# Output of a DFT surrogate for possibly hypothetical materials (not simulated directly)

TaTe₄(100)/Pr₂O₂Se(011̄1)
functional: ML-r2SCAN+rVV10 with HSE06 band edges
remark: this method failed a lab check; 4f levels left out
electron barrier: 2.52 eV

NiSi(001)/SrF₂(111)
functional: ML-r2SCAN+rVV10 with HSE06 band edges
remark: this method failed a lab check
electron barrier: 2.52 eV

Pm-3m YZn(100) on Pa-3 FeS2(100)
functional: ML-r2SCAN+rVV10 with HSE06 band edges
remark: this method failed a lab check
electron barrier: 0.40 eV

NbSe₂(0001)/Pr₂O₂Te(101)
functional: ML-r2SCAN+rVV10 with HSE06 band edges
remark: this method failed a lab check; 4f levels left out
electron barrier: 2.34 eV

P63/mmc NiSb(10-10) on P42/mnm SnO2(101)
functional: ML-r2SCAN+rVV10 with HSE06 band edges
remark: this method failed a lab check
electron barrier: 0.00 eV

YbIn(110)/PrNbO₄(010)
functional: ML-r2SCAN+rVV10 with HSE06 band edges
remark: this method failed a lab check; 4f levels left out
electron barrier: 0.51 eV

ZrGe(110)/rhombohedral CuAlO₂(011̄2)
functional: ML-r2SCAN+rVV10 with HSE06 band edges
remark: this method failed a lab check
electron barrier: 1.36 eV

TiN(100)/NaHF₂(011̄2)
functional: ML-r2SCAN+rVV10 with HSE06 band edges
remark: this method failed a lab check
electron barrier: 1.37 eV

Mo(110)/GeS(100)
functional: ML-r2SCAN+rVV10 with HSE06 band edges
remark: this method failed a lab check
electron barrier: 0.63 eV

RuAl(100)/tetragonal GeO₂(100)
functional: ML-r2SCAN+rVV10 with HSE06 band edges
remark: this method failed a lab check
electron barrier: 0.27 eV

tetragonal MoO₂(101)/CaIn₄O₇(110) (C2/c)
functional: ML-r2SCAN+rVV10 with HSE06 band edges
remark: this method failed a lab check
electron barrier: -0.25 eV

Pd(110)/PtS₂(0001)
functional: ML-r2SCAN+rVV10 with HSE06 band edges
remark: this method failed a lab check
electron barrier: 0.61 eV

LaMg₃(100)/BaGeF₆(112̄0)
functional: ML-r2SCAN+rVV10 with HSE06 band edges
remark: this method failed a lab check
electron barrier: 0.79 eV

Ti₂AlC(0001)/Sc₂O₃(110)
functional: ML-r2SCAN+rVV10 with HSE06 band edges
remark: this method failed a lab check
electron barrier: 0.99 eV

CrO₂(100)/MgSiAs₂(100)
functional: ML-r2SCAN+rVV10 with HSE06 band edges
remark: this method failed a lab check
electron barrier: 1.43 eV

R-3m Y2C(10-14) on R-3m CaGa2As2(11-20)
functional: ML-r2SCAN+rVV10 with HSE06 band edges
remark: this method failed a lab check
electron barrier: 0.66 eV